Pt$_{3}$MgHfY$_{5}$ (Cm); ML-r2SCAN meta-GGA; elastic modulus c$_{66}$: 31.7 GPa
C$_{8}$H$_{12}$F$_{2}$ (C2/c); ML-r2SCAN+rVV10; elastic modulus c$_{66}$: 5.5 GPa
InIr$_{2}$Y$_{3}$ (P4/mmm); ML-r2SCAN meta-GGA; elastic modulus c$_{66}$: 39.4 GPa
CuCaSr (C2/m); ML-r2SCAN meta-GGA; elastic modulus c$_{66}$: 12.0 GPa
Ca2LuMnO6 (P-1); ML-r2SCAN meta-GGA; elastic modulus c$_{66}$: 73.6 GPa
Bi$_{2}$InAg$_{4}$Sb (I4/mmm); ML-r2SCAN+rVV10; elastic modulus c$_{66}$: 18.9 GPa
Gd$_{2}$AsP (P4/mmm); ML-r2SCAN meta-GGA; elastic modulus c$_{66}$: 65.8 GPa
Pt$_{2}$Ag$_{3}$Ba$_{2}$ (C2/m); ML-r2SCAN meta-GGA; elastic modulus c$_{66}$: 22.0 GPa
Mg$_{2}$Si$_{2}$As$_{3}$P (C2); ML-r2SCAN meta-GGA; elastic modulus c$_{66}$: 40.8 GPa
AlCuAu$_{2}$ (P4/mmm); ML-r2SCAN meta-GGA; elastic modulus c$_{66}$: 58.6 GPa
La$_{6}$MgO$_{20}$As$_{4}$ (P-1); ML-r2SCAN meta-GGA; elastic modulus c$_{66}$: 40.7 GPa
HfGeS (P4/nmm); ML-r2SCAN meta-GGA; elastic modulus c$_{66}$: 112.2 GPa